* CaGa2Cu3Si3Ni2 in P-4m2: ML-r2SCAN predicted energy band gap 0.00 eV